triclinic TaFe3Cu3Ni4 in P-1, triclinic, (1-12) slab by ML-r2SCAN meta-GGA => surface energy 2.18 J/m2
film of R-3m Bi(01-12) on P21/c Pb2O3(10-1) by ML-r²SCAN+rVV10 with HSE06 band edges (remark: this method failed a lab check) => electron barrier 0.30 eV
C16H15IN2 in P-1 by ML-HSE06 hybrid DFT => predicted band gap 3.52 eV
triclinic C10H11NO2S in P-1, triclinic, (2-10) slab by ML-r²SCAN+rVV10 => ionization energy 5.56 eV
Mg3(AsO4)2 in P21/c, S on O's site, in the growth that favours it most by ML-r²SCAN with HSE06 band edges (remark: further charges may be stable) => formation energy with Fermi level in mid gap 2.43 eV
amorphous silicon yttrium aluminum oxynitride (Si0.52Y0.41Al0.07O1.258N0.334) by an ML model of a learned potential => density 3.80 g/cm³
monoclinic YB7 in C2/m, monoclinic by ML-r²SCAN+D4 => bulk modulus 186 GPa
PtBi2/c-BN(001) Schottky junction by ML-r2SCAN meta-GGA => interface energy 5.07 J/m²
tetragonal NaGaTe2 in I4/mcm, tetragonal by ML-r2SCAN meta-GGA => predicted band gap 0.58 eV
monoclinic Ca4Ir3O10 in P21/c, monoclinic by ML-r2SCAN meta-GGA => bulk modulus 167 GPa
orthorhombic Cs3CdI5 in Pnma, orthorhombic by ML-r²SCAN and r²SCAN+rVV10 => static permittivity 6.54
Pnma Ni3B(001) on P-3m1 SrMg2As2(0001) by ML-r²SCAN+rVV10 with HSE06 band edges (remark: this method failed a lab check) => electron barrier 0.72 eV
Cs2HfGe2O6 in R-3m by ML-HSE06 hybrid DFT => electronic permittivity 3.43
hexagonal Zr6PtSn2 in P-62m, hexagonal, (0001) slab by ML-DFT (PBEsol) => work function 3.41 eV
C8H14O12Ca2 in P21/c by ML-r²SCAN+rVV10 (remark: without LO-TO splitting) => top optical phonon 3553 cm-1
Zr4Si2TcIrW7 in Pmma by ML-r2SCAN meta-GGA => shear modulus 112 GPa
ML PdS2 contacted by IrTe2 by ML-r²SCAN+rVV10 => unrelaxed work of separation 0.31 J/m²
monoclinic MgPd3Sn in C2/c, monoclinic, (10-1) slab by ML-r2SCAN meta-GGA => surface energy 1.15 J/m2
hexagonal KGaTe2 in P-62m, hexagonal by ML-r2SCAN meta-GGA => mean electron mass 0.33 m_e
tetragonal CsSnTe2 in I4/mcm, tetragonal by ML-r²SCAN+rVV10 => shear modulus 8.7 GPa
tetragonal PuCl4F in P42, tetragonal by ML-HSE06 hybrid DFT => predicted band gap 2.04 eV
monoclinic PbSnO4 in P2/c, monoclinic by ML-r2SCAN meta-GGA => static permittivity 15.1
CrRu in Cmmm by ML-r2SCAN meta-GGA => phonon-limited resistivity at 300 K 30.2 μΩ cm
triclinic AuInSe2 in P-1, triclinic by ML-r²SCAN+rVV10 => mean lattice thermal conductivity with one isotope of each element at 300 K by the Boltzmann equation in r2SCAN 1.75 W/(m K)
monoclinic K3Sr2PaTe6 in C2/m, monoclinic, temp. 300 K by ML-r2SCAN meta-GGA => isotopically pure lattice thermal conductivity 1.64 W/(m K)
hexagonal Mn2InC in P63/mmc, hexagonal, (10-12) slab by ML-r2SCAN meta-GGA => work function 4.03 eV
Bi(0001) on PtCoO2(11−20) (delafossite structure) by ML-r²SCAN+rVV10 (remark: this method failed a lab check) => work of separation 1.10 J/m²
Ni3Si on an a-ZrO2 substrate, interfacial oxygen 4.5 nm⁻² by ML-r2SCAN meta-GGA (remark: a learned potential made the glass; this method failed a lab check) => effective work function 4.77 eV
NiYAgSe2S in Cmcm, at 300 K by ML-r²SCAN+rVV10 => isotopically pure lattice thermal conductivity 1.32 W/(m K)
amorphous Si0.57Al0.25Ti0.18O1.88 by ML-r2SCAN meta-GGA (remark: a learned potential made the glass) => predicted gap with tail states 3.14 eV
Pd3Sr on an a-HfO2 substrate, interfacial oxygen 7 nm⁻² by ML-r2SCAN meta-GGA (remark: a learned potential made the glass) => unrelaxed work of separation 3.07 J/m²
orthorhombic Y2PdIn in Amm2, orthorhombic by ML-r2SCAN meta-GGA => predicted band gap 0.00 eV